Formula; Space group; Method; Resistivity at 300 K [μΩ cm]
Ca2LaCoSi2; P4/mmm; ML-DFT-r2SCAN; 63
Sn3S2; R-3m; ML-DFT-r2SCAN; 56
Nb3Fe18WC8; Cmmm; ML-DFT-PBEsol; 88
Nb3Ir9S12O4; P63/m; ML-DFT-r2SCAN; 105
LuO (lutetium monoxide); P-1; ML-DFT-r2SCAN; 39.1
AgY4Te3; Cmmm; ML-DFT-r2SCAN; 62
AlZn2V; Pc; ML-DFT-r2SCAN; 28.0
Cu2BaAs2; P4/nmm; ML-DFT-r2SCAN; 28.1
Ti4InN; Cmcm; ML-DFT-r2SCAN; 65
Ti2SbTe2; P63/mmc; ML-DFT-r2SCAN; 76
Ir6MnW5; Immm; ML-DFT-r2SCAN; 23.7
Hf9Ti6Al24Si2Ir; P-6m2; ML-DFT-r2SCAN; 49
Ho3Se4; Cmmm; ML-DFT-r2SCAN; 29.3
CuCd3; Immm; ML-DFT-r2SCAN; 5.9
ScTa; Fm-3m; ML-PBEsol + spin-orbit coupling; 59
Ta2S; P4/nmm; ML-PBEsol + spin-orbit coupling; 104